VTa on an Al2O3 substrate, with 7 interfacial O atoms per nm²; ML-r2SCAN meta-GGA (remark: a learned potential made the glass; this method failed a lab check); effective work function (EWF) 4.26 eV
largely disordered RuPt on amorphous HfO2 with 2 O/nm² between them; ML-r2SCAN meta-GGA (remark: a learned potential made the glass; this method failed a lab check); effective work function (EWF) 5.20 eV
crystalline Hf3YC4 on an Al2O3 substrate; ML-r2SCAN meta-GGA (remark: a learned potential made the glass; this method failed a lab check); effective work function (EWF) 3.65 eV
Au3Y on a HfO2 substrate; ML-r2SCAN meta-GGA (remark: a learned potential made the glass; this method failed a lab check); effective work function (EWF) 3.80 eV
BaTi on amorphous Al2O3; ML-r2SCAN meta-GGA (remark: a learned potential made the glass; this method failed a lab check); effective work function (EWF) 3.24 eV
crystalline Ru3Zr on a HfSiO4 substrate; ML-r2SCAN meta-GGA (remark: a learned potential made the glass; this method failed a lab check); effective work function (EWF) 4.36 eV
W3Lu on a ZrO2 substrate, with 7 interfacial O atoms per nm²; ML-r2SCAN meta-GGA (remark: a learned potential made the glass; this method failed a lab check); effective work function (EWF) 3.66 eV
largely disordered RuY on an Al2O3 substrate; ML-r2SCAN meta-GGA (remark: a learned potential made the glass; this method failed a lab check); effective work function (EWF) 3.32 eV
V3Zn on a HfO2 substrate; ML-r2SCAN meta-GGA (remark: a learned potential made the glass; this method failed a lab check); effective work function (EWF) 3.79 eV
Ni3Mn on an Al2O3 substrate, with 2 interfacial O atoms per nm²; ML-r2SCAN meta-GGA (remark: a learned potential made the glass; this method failed a lab check); effective work function (EWF) 4.82 eV
V3Be on a SiO2 substrate; ML-r2SCAN meta-GGA (remark: a learned potential made the glass; this method failed a lab check); effective work function (EWF) 3.99 eV
crystalline CrTa on an Al2O3 substrate, with 2 interfacial O atoms per nm²; ML-r2SCAN meta-GGA (remark: a learned potential made the glass; this method failed a lab check); effective work function (EWF) 4.02 eV
largely disordered LuZr on a HfO2 substrate, with 2 interfacial O atoms per nm²; ML-r2SCAN meta-GGA (remark: a learned potential made the glass; this method failed a lab check); effective work function (EWF) 3.40 eV
AgAl on a HfO2 substrate; ML-r2SCAN meta-GGA (remark: a learned potential made the glass; this method failed a lab check); effective work function (EWF) 3.52 eV
crystalline Hf3ScN4 on a HfSiO4 substrate; ML-r2SCAN meta-GGA (remark: a learned potential made the glass; this method failed a lab check); effective work function (EWF) 4.36 eV
crystalline Zr3TaC4 on an Al2O3 substrate, with 2 interfacial O atoms per nm²; ML-r2SCAN meta-GGA (remark: a learned potential made the glass; this method failed a lab check); effective work function (EWF) 4.20 eV